Estimated by a model fitted to DFT

compound; symmetry; case; functional; result
monoclinic HfO2; P21/c; interstitial Cu next to interstitial Cu; ML-HSE06 hybrid DFT; association energy ((Cu_i–Cu_i)^{••} from Cu_i^{•} + Cu_i^{•}, isolated defects minus complex) 0.14 eV
4H-SiC; -; O interstitial neighboring a Co interstitial; estimated HSE06 hybrid DFT; association energy ((Co_i–O_i)′ from Co_i^{•} + O_i′′, isolated defects minus complex) 1.7 eV
wurtzite GaN; -; Na interstitial neighboring interstitial N; ML-predicted HSE06 hybrid DFT; association energy (neutral defects, isolated defects minus complex) 1.82 eV
alpha-SnO; -; Y atom occupying a Sn lattice site neighboring a Ti atom occupying a Sn lattice site; surrogate HSE06 hybrid DFT; association energy (p-type limit, EF = Ev, isolated defects minus complex) 0.03 eV
monoclinic ZrO2; P21/c, monoclinic; interstitial O neighboring a Cd atom occupying a Zr lattice site; estimated HSE06 hybrid DFT; association energy (neutral defects, isolated defects minus complex) 1.26 eV
wurtzite ZnO; P63mc, hexagonal; O monovacancy neighboring a Ta atom occupying a Zn lattice site; ML-HSE06 hybrid DFT; association energy ((Ta_Zn–V_O)^{•••••} from Ta_Zn^{•••} + V_O^{••}, isolated defects minus complex) -2.39 eV
ordered Hf0.5Zr0.5O2; Pc, monoclinic; Cd atom occupying a Hf lattice site neighboring a B atom occupying a Zr lattice site, ordered alloy; ML-HSE06 hybrid DFT; association energy (neutral defects, isolated defects minus complex) 1.27 eV
α-quartz SiO2; P3221, trigonal; Li interstitial neighboring a H interstitial; estimated HSE06 hybrid DFT; association energy ((H_i–Li_i)^{••} from H_i^{•} + Li_i^{•}, isolated defects minus complex) -1.15 eV